Provenance: each value below was estimated by a machine-learned model emulating the named method, and none was calculated or measured. Some random noise has been added.

For the Ir(001)/β-gallia-type Ga2O3(100) junction incorporating 1.0e15 O atoms per square centimetre (remark: this method failed a lab check: a work of adhesion's change between two substrates), ML-r2SCAN+rVV10 gives the interfacial work of separation (both surfaces relaxed, impurity retained by the one that binds it more strongly) as 0.51 J/m².
Entry for the first-neighbour pair formed by one vanadium atom in place of a host Si atom and H at a site normally held by N in β-Si3N4: ML-HSE06 pair stabilization energy (energy saved by combining two neutral defects into a neutral complex) = 4.45 eV.
In the ML-r2SCAN description of S at a site normally held by Si at the interface of MgPd on Si(111) (remark: an idealized interface), the interface segregation energy (lowest-energy interface site minus semiconductor bulk site) is about -1.8 eV.
For interstitial Sc at the Ge(110) face beneath a layer of Ta (remark: an idealized interface), the bulk-to-interface transfer energy (dopant energy at the best interface site minus that in the semiconductor) at the ML-r2SCAN level of theory is -3.0 eV.
The neutral-pair binding energy (positive when the pair is more stable than its separate neutral parts) for substitutional Ca on the W site directly beside Cl at a site normally held by Se in monolayer WSe2, according to ML-HSE06, is 1.9 eV.
The entry for a layer of Ta(110) on a substrate of Al2O3(11-20) (corundum structure) with B at 9.8 atoms per nm² sandwiched between them (remark: not checked against measurements) records the ML-r2SCAN work of separation (relaxed separated slabs minus the joined interface, per unit area, with the impurity on its preferred side) as 1.16 J/m2.
For one Pd atom in place of a host Ga atom in the first coordination shell of Mo occupying one Ga site in GaSb (F-43m), ML-HSE06 gives the defect-pair binding energy (all species neutral, positive for attraction) as 0.9 eV.
Entry for an extra W atom between lattice sites adjacent to the Sb_P substitutional defect in zinc-blende GaP: ML-HSE06 pair dissociation energy (energy needed to split the neutral pair into isolated neutral defects) = 0.22 eV.
At the ML-r2SCAN level, the work of separation (relaxed, with the impurity staying on whichever surface gives the lower energy) for the Pb(001)-on-LiNbO3(11-20) (lithium niobate structure) interface carrying a sheet density of 9.8e14 H atoms per cm² (remark: not checked against measurements) is 0.1 J/m2.
Density functional theory with ML-HSE06 puts the neutral complex binding energy for a single B interstitial with substitutional Se on the N site as its nearest neighbour in wurtzite GaN at about -0.2 eV.
For Rh(111) on Si-ended La2SiO5(010) (X1 oxyorthosilicate structure) with 4.8e14 atoms/cm² of N between them (remark: this method failed a lab check: a work of adhesion's change between two substrates), the ML-r2SCAN+rVV10 interfacial work of separation (both surfaces relaxed, impurity retained by the one that binds it more strongly) is 1.2 J/m².
Density functional theory with ML-r2SCAN puts the energy of segregation (dopant at the optimal interface site minus dopant in the semiconductor) for an interface between amorphous Hf0.6Mg0.4O1.6 and Si(001) containing a single Zr interstitial (remark: an idealized interface; a learned potential made the glass) at -1.7 eV.
Note that the ML-r2SCAN+rVV10 relaxed work of adhesion for a film of NiAl(110) on ε-TaN-type TaN(11-20) with 1/4 ML of H at the interface (remark: this method has passed no lab check, and failed one on pairs that react) is 1.22 J/m2.
